Machine-learning estimates, not calculations

Compound	Theory	Work of separation [J/m²]
PtTe(0001) (R$\bar{3}$m) covered by LuS(100) (Fm$\bar{3}$m)	surrogate r2SCAN+rVV10	1.21
Cmcm CaAg(001) on Cmcm HfSi2(010)	surrogate r2SCAN+rVV10	2.06
Ba$_2$ZrO$_4$(001) (I4/mmm) covered by Cu$_2$CdSiTe$_4$(001) (I$\bar{4}$2m)	surrogate r2SCAN+rVV10	0.81
IrO$_2$(110) (P4$_2$/mnm) covered by Co$_2$Al$_9$(001) (P2$_1$/c)	surrogate r2SCAN+rVV10	4